Estimates, from a fitted model

For each compound: ML-estimated band gap [eV]; ML-estimated bulk modulus [GPa]; ML-estimated Debye temperature θ_D [K]; ML-estimated static dielectric constant; ML-estimated total thermal conductivity [W/mK]
MnVAg₀.₉Rb₀.₁O₄ = 2.1, 91, 353, 11.4, 1.46
Lu3 O13 Si3 Ta1 = 5.4, 182, 479, 10.6, 3.32
In1 O3 Yb1 = 3.6, 172, 410, 14.4, 8.7
Al₀.₉Ga₀.₁Cl₃ = 6.5, 13.8, 212, 4.77, 1.48
LiSbTe₁.₉₉S₀.₀₁ = 0.20, 27.3, 178, 57, 0.86
CeCsCdS3 (Cmcm) = 2.7, 28.0, 192, 10.7, 1.00
NASICON-type KZr₂As₃O₁₂ = 5.0, 57, 396, 10.4, 3.60
Ti0.1928Fe2.2172Al0.35O4 = 2.2, 196, 591, 20.2, 6.3